Calculated results with some random noise added

| compound | space group | case | functional | remark | result |
|---|---|---|---|---|---|
| α-Al2O3 | - | C_O-Ge_Al pair | approximate HSE06 | - | binding energy associated with C_O(-1) + Ge_Al(+1) → C_O–Ge_Al(0) 1.91 eV |
| wurtzite GaN | - | B on the Ga site beside an Al_Ga substitution | approximate HSE06 | - | binding energy (positive if they attract) (between neutral defects) -0.26 eV |
| Hf0.5Zr0.5O2 in hafnia's polar orthorhombic form, with Hf and Zr in alternate (001) planes | - | substitutional fluorine on the oxygen sublattice beside a fluorine atom occupying an oxygen site | approximate HSE06 | - | charge-neutral pair binding energy 0.3 eV |
| zinc-blende ZnS | F-43m | Ag_Zn-Na_Zn pair | approximate HSE06 | - | E_B (neutral) 1.28 eV |
| hexagonal La2O3 | - | As interstitial, q = +3 | approximate HSE06 | The lowest form's or the saddle's largest moves, in the smaller cell and then in HSE06, add up to over 0.8 Å, so HSE06's value is less sure | activation energy for migration (within the (0 0 1) plane) 2.32 eV |
| monoclinic HfO2 | - | Mg on the Hf sublattice adjacent to Al substituting for Hf | approximate HSE06 | - | binding energy for E_F pinned at mid-gap -0.64 eV |
| 4H-SiC | - | complex of F at a C site and a vacancy on the Si site | approximate HSE06 | v_Si can rearrange into a lower defect | charge-conserving binding energy for F_C(0) + v_Si(-3) → F_C–v_Si(-3) 4.01 eV |
| AlAs | - | Mg on interstitial sites in the +2 charge state, zinc-blende | approximate HSE06 | - | diffusion barrier (in all three dimensions) 1.34 eV |
| wurtzite AlN | - | 1NN complex of the Al vacancy with Si at a site normally held by Al | approximate HSE06 | v_Al can rearrange into a lower defect | neutral binding energy 4.6 eV |
| β-Si3N4 | - | one C atom in place of a host N atom paired with one Ge atom in place of a host Si atom at nearest-neighbour distance | approximate HSE06 | some electrons of C_N–Ge_Si(-3) may be the host's own | binding energy (positive if they attract) (C_N(-1) + Ge_Si(-2) → C_N–Ge_Si(-3)) -0.91 eV |
| β-Ga2O3 | C2/m | C on O's site next to N on O's site | approximate HSE06 | - | thermodynamic charge transition level (+1/-1) from the valence band 2.31 eV |
| rhombohedral LaAlO3 | R-3c | Si on Al's site next to a vacancy of La | approximate HSE06 | - | pair binding energy at total charge -2 0.39 eV |